BiCu₂AsS₄ (P2₁3) was studied in ML-DFT-HSE06, where its estimated bandgap energy equals 1.96 eV.
Within ML-DFT-HSE06, CaPa2NpO8 (I-4m2) is found to have an estimated bandgap energy of 3.10 eV.
Sr2LuNbO6 (C2/m) was studied in ML-DFT-HSE06, where its estimated bandgap energy equals 4.70 eV.
TiNbS4 (P2/m) was studied in ML-DFT-HSE06, where its estimated bandgap energy equals 0.00 eV.
Within ML-DFT-HSE06, K₂MgMnCl₆ (R-3m) is found to have an estimated bandgap energy of 5.35 eV.
In₂Ge₇Pb₂₁S₃₁ (P2₁) was studied in an ML model of an optimally tuned hybrid with spin-orbit coupling, where its estimated bandgap energy equals 1.30 eV.
Be₁₅V₁₆GaSi₃₂ (P-4) was studied in ML-DFT-HSE06, where its estimated bandgap energy equals 0.00 eV.
InNb₃O₉ (C2/c) was studied in ML-DFT-HSE06, where its estimated bandgap energy equals 5.21 eV.
Within ML-DFT-HSE06, SnMg₄Cu (P-6m2) is found to have an estimated bandgap energy of 0.00 eV.
Rb₂PbTa₆Cl₁₈ (R-3) was studied in ML-DFT-HSE06, where its estimated bandgap energy equals 1.85 eV.
Within ML-HSE06+D3, Fe₃In₅O₁₂ (Ia-3d) is found to have an estimated bandgap energy of 3.05 eV.
Within ML-DFT-HSE06, MnGe (Cmcm) is found to have an estimated bandgap energy of 0.00 eV.
Within ML-DFT-HSE06, CaTh₄N₄ (I4/m) is found to have an estimated bandgap energy of 0.00 eV.
Within ML-DFT-HSE06, Ca₂ThCl₈ (Immm) is found to have an estimated bandgap energy of 5.23 eV.
Within ML-DFT-HSE06, CuInO₂ (P6₃/mmc) is found to have an estimated bandgap energy of 1.70 eV.
Within ML-DFT-HSE06, CHCl₃ (Pnma) is found to have an estimated bandgap energy of 6.06 eV.
Ag₄TeSe (Amm2) was studied in ML-DFT-HSE06, where its estimated bandgap energy equals 0.00 eV.
CuInCrS₄ (Imma) was studied in ML-DFT-HSE06, where its estimated bandgap energy equals 0.00 eV.
Within ML-DFT-HSE06, Sr₂AsO₃ (C2/m) is found to have an estimated bandgap energy of 1.76 eV.
Within ML-DFT-HSE06, Tl₂PdAs₄Se₆S₂ (Cm) is found to have an estimated bandgap energy of 1.43 eV.
MgZnMn2N4 (R3m) was studied in ML-DFT-HSE06, where its estimated bandgap energy equals 0.24 eV.
Ba₂GeSb₂ (P2₁/c) was studied in ML-DFT-HSE06, where its estimated bandgap energy equals 0.73 eV.
CsLiMgH₄ (R3c) was studied in ML-DFT-HSE06, where its estimated bandgap energy equals 4.31 eV.
Within ML-DFT-HSE06, K₂CaV₂O₇ (Pc) is found to have an estimated bandgap energy of 5.02 eV.